* tantalum palladium arsenide TaPdAs2 [P-3m1, trigonal]: ML-r²SCAN plasma frequency ωp 4.75 eV
* Ta6Nb intermetallic [R-3, rhombohedral]: ML-r²SCAN plasma frequency ωp 7.62 eV
* titanium niobium aluminum boride Ti2NbAl2B6 [Cmmm, orthorhombic]: ML-r²SCAN plasma frequency ωp 3.73 eV
* SrLaNi2Sn6 [I4mm]: ML-r²SCAN plasma frequency ωp 3.63 eV
* Sr2Ir4SbAs3 [P-4m2, tetragonal]: ML-r²SCAN plasma frequency ωp 3.59 eV
* Gd6Al7Si7Ag4 [I4mm]: ML-r²SCAN plasma frequency ωp 2.50 eV
* La3Pd3Au2 intermetallic [P-62m, hexagonal]: ML-r²SCAN plasma frequency ωp 3.28 eV
* Ta2WCr [C2/m]: ML-r²SCAN plasma frequency ωp 5.21 eV
* Rh2Pt9Zn intermetallic [P4/mmm, tetragonal]: ML-r²SCAN plasma frequency ωp 4.93 eV
* TiMg6Fe6 intermetallic [Cm, monoclinic]: ML-r²SCAN plasma frequency ωp 2.94 eV
* copper zinc germanide Cu9Zn2Ge [P4/mmm, tetragonal]: ML-r²SCAN plasma frequency ωp 7.46 eV
* Y6AuGa5 intermetallic [Cmmm, orthorhombic]: ML-r²SCAN plasma frequency ωp 2.97 eV